Estimates, from a fitted model

Table. ML-estimated Debye temperature [kelvin].
AlAs2: 341
PPt: 266
Al2W3C: 287
CrRh3N: 361
HfCu3.9Ag1.1: 298
LaB2 [P6/mmm, no. 191]: 541
KTi2O4: 533
Ta0.28Ti0.72Se2: 218
IrS: 279
RbNbSe: 174
Ho5Pt2Zn4 [Pbam, no. 55]: 231
SnPd3F: 234
SiW5C2: 392
HfZrNbVZn: 251
GdPd2B: 251
TaSe1.5S0.5: 203
CeOPS2: 282
Li3Ga2Ag: 308
LaTaAg2: 161
Gd3SnO7: 418
ScAl12Ga4: 393
NdMg2Pb: 235
Y2GaSb: 283
RbZnB4O6F3: 398